ML estimates for materials that may not exist (not simulated directly):

Q: What does ML-DFT (r2SCAN) give for BrH2O6RbS2Zn (P2/c, #13)?
A: The ionic contribution to the dielectric constant is 3.18.

Q: What does ML-DFT (r2SCAN) give for AgLi2CoS4 (P-42m)?
A: The ionic contribution to the dielectric constant is 2.36.

Q: What does ML-DFT (r2SCAN) give for Rb2AsO3F (Pnma)?
A: The ionic contribution to the dielectric constant is 4.03.

Task: estimate the ML-DFT (r2SCAN) result for ordered Ba0.75Sr0.25F2 (I4/mmm, #139).
Answer: ionic contribution to the dielectric constant 5.2

Task: estimate the ML-r2SCAN and PBEsol+U result for Be4Si2PN7 (C2).
Answer: ionic contribution to the dielectric constant 4.18

Task: estimate the ML-r2SCAN+U and HSE06 result for Mn3O6Rb5 (I-42d, #122).
Answer: ionic contribution to the dielectric constant 7.0

Task: estimate the ML-r2SCAN and r2SCAN+rVV10 result for Ba3GeS4 (Pmn2_1, #31).
Answer: ionic contribution to the dielectric constant 14.5

Task: estimate the ML-r2SCAN and r2SCAN+rVV10 result for GeMg3S4 (Pmn2_1, #31).
Answer: ionic contribution to the dielectric constant 5.2

Task: estimate the ML-r2SCAN+rVV10 and HSE06 result for C4H8Cl2NdO3 (C2/c, #15).
Answer: ionic contribution to the dielectric constant 2.28

Q: What does ML-DFT (r2SCAN) give for Al7F23Na (R-3c, #167)?
A: The ionic contribution to the dielectric constant is 3.72.

Task: estimate the ML-r2SCAN and r2SCAN+rVV10 result for Ag8Ga7MoS12Te4 (P-1, #2).
Answer: ionic contribution to the dielectric constant 3.00

Q: What does ML-DFT (r2SCAN) give for As2O8SrTi (C2/c, #15)?
A: The ionic contribution to the dielectric constant is 10.5.

Task: estimate the ML-DFT (r2SCAN) result for Rb2TiGe3O9 (P63/m).
Answer: ionic contribution to the dielectric constant 8.1

Task: estimate the ML-r2SCAN+U and HSE06 result for Sr2MnCrO6 (P-1).
Answer: ionic contribution to the dielectric constant 44.0

Task: estimate the ML-DFT (r2SCAN) result for BrF3 (Pmmn).
Answer: ionic contribution to the dielectric constant 5.6

Q: What does ML-DFT (r2SCAN) give for BeHg2MgS4 (I-42m, #121)?
A: The ionic contribution to the dielectric constant is 7.2.